Estimated by a model fitted to DFT

With ML-HSE06, we obtain for As on the O sublattice adjacent to the Li_i defect in polar orthorhombic HfO2 (remark: shallow levels aren't counted) a ε(+4/+2) referenced to the valence band edge of 1.96 eV.

Calculations on the Ru_Si–V_Si complex with charge 0 in SiC (F-43m) (3C) with ML-estimated r2SCAN yield a migration energy of 4.92 eV.